Machine-learning estimates for materials that may not exist (not first-principles results)

crystal & space group & system & functional & remark & result \\
\hline
BaReO$_{4}$Cl & Pmn2$_{1}$, No. 31 & - & ML-HSE06, on the structure from r2SCANh & - & electronic permittivity in HSE06 2.95 \\
1L-BiOBr/CuZn(110) & - & - & ML-r2SCAN+rVV10 with HSE06 band edges & this method failed a lab check & electron barrier -0.25 eV \\
potassium beryllium chloride KBeCl$_{3}$ & C2/m, No. 12 & - & ML-HSE06 & - & estimated band gap 7.29 eV \\
SrTaPN & P2$_{1}$/m, No. 11 & neutral vacancy on the Ta sublattice (V$_{\mathrm{Ta}}$), tantalum chemical potential at its upper limit & ML-r²SCAN & - & formation energy 2.94 eV \\
Fe$_{3}$Si(110) on top of Pb$_{3}$O$_{4}$(100) & - & - & ML-r2SCAN+rVV10 with HSE06 band edges & this method failed a lab check & electron barrier 0.17 eV \\
CuC$_{2}$NH$_{2}$Br (2L) & - & - & ML-r2SCAN+rVV10 & this method failed a lab check & work of separation 0.269 J/m² \\
zirconium copper silicide Zr$_{2}$CuSi & P4$_{2}$/nmc, No. 137 & (103) slab & ML-r²SCAN & - & surface energy 1.86 J/m² \\
Al3Mg on amorphous HfO2 with 2 O/nm² between them & - & - & ML-r²SCAN & a learned potential made the glass; this method failed a lab check & effective work function 3.44 eV \\
plutonium magnesium molybdenum oxide Pu$_{3}$Mg$_{5}$MoO$_{17}$ & P$\bar{1}$, No. 2 & - & ML-r²SCAN & - & estimated band gap 0.72 eV \\
VTc(100) on top of ZnSnP$_{2}$(100) & - & - & ML-r2SCAN+rVV10 with HSE06 band edges & this method failed a lab check & electron barrier 1.03 eV \\
crystalline W$_{3}$SiC$_{4}$ on an Al$_{2}$O$_{3}$ substrate & - & - & ML-r²SCAN & a learned potential made the glass; this method failed a lab check & effective work function 4.20 eV \\
zirconium indium tin nitride Zr$_{2}$In$_{5}$Sn$_{2}$N & R$\bar{3}$m, No. 166 & (0001) slab & ML-r²SCAN & - & work function 4.18 eV \\